Provenance: each value below was estimated by a machine-learned model emulating the named method, and none was calculated or measured. Some random noise has been added.

Modelling Rh(111) on YF3(010) (β-YF3 structure) with 9.9 atoms of O per square nanometre where the two meet (remark: this method failed a lab check: a work of adhesion's change between two substrates) with ML-estimated r2SCAN+rVV10, one finds that the relaxed work of separation (cost per unit area of detaching the film, with the impurity on the more favourable face) is 0.4 J/m2.
The value we adopt for the ML-estimated r2SCAN interfacial dopant segregation energy of the Cu interstitial located at the Si(110)/Be boundary (remark: an idealized interface) is -1.3 eV.
Here the defect-defect binding energy for GaN (P63mc) in which a vacant Ga site has captured a single Ni interstitial (remark: all defects neutral) is given by ML-estimated HSE06 as about 7.6 eV.
The ML-estimated r2SCAN+rVV10 work of separation (relaxed separated slabs minus the joined interface, per unit area, with the impurity on its preferred side) for In(101) bonded to caesium chloride-type RuSi(110) with C at an areal density of 11.1 nm^-2 in between (remark: this method has passed no lab check, and failed one on pairs that react) is about 1.3 J/m2.
System: an interstitial Cl atom and W at an interstitial site on neighbouring sites in germanium; functional: ML-estimated HSE06; pair binding energy (neutral charge states, negative if unbound): about 0.25 eV.
Applied to an interface holding 1.0e15 P atoms per square centimetre between W(110) and LaOBr(001) (matlockite structure) (remark: this method failed a lab check: a work of adhesion's change between two substrates), ML-estimated r2SCAN+rVV10 gives the relaxed adhesion energy (work per area to split the interface, minimized over which surface keeps the impurity) as 0.5 J/m2.
The segregation energy (energy change on moving the dopant from inside the semiconductor to its most stable interface site) that ML-estimated r2SCAN assigns to an extra Sc atom between lattice sites sitting between the amorphous Lu0.8Nb0.2O1.7 film and the Ge(001) surface (remark: an idealized interface; a learned potential made the glass) is about -5.8 eV.
For a single As atom replacing Si located at the Si(110)/Hf boundary (remark: an idealized interface), we find the ML-estimated r2SCAN interface segregation energy (lowest-energy interface site minus semiconductor bulk site) to be -1.1 eV.
